Approximate values from a learned model for real and hypothetical materials (not calculations):

Compound	Symmetry	Functional	Reflectance below the gap
Ba2Y2O5	C2/m	ML-DFT (r2SCAN)	0.106
NbLaSr2O6	P21/c	ML-hybrid DFT (HSE06)	0.113
DyZn2NO6	P21/c	ML-hybrid DFT (HSE06)	0.095
WHoO4Br	C2/m	ML-hybrid DFT (HSE06)	0.088
SnP2S6	R3	ML-hybrid DFT (HSE06)	0.172
GaSc3N4	Pmn21	ML-hybrid DFT (HSE06)	0.167
Mn2Sc2O7	Pmn21	ML-PBEsol+U	0.235
Fe14Mn14SrO51	P4/nmm	ML-hybrid DFT (HSE06)	0.210
ZnMnCo4Se8	F-43m	ML-hybrid DFT (HSE06)	0.293
Cu2InCr4CeS10	F-43m	ML-hybrid DFT (HSE06)	0.230
Gd3Al5O12	Ia-3d	ML-DFT (r2SCAN)	0.094
Sr2Mg9Ge4O20	I4mm	ML-hybrid DFT (HSE06)	0.076
TiZrCu2O6	R3	ML-DFT (r2SCAN)	0.200
Y3ZnCdFe9O20	R-3	ML-DFT (r2SCAN)	0.168
potassium scandium molybdate	C2	ML-r2SCAN and HSE06	0.079
Pd7Co14Dy7SeO44	P1	ML-r2SCAN and HSE06	0.186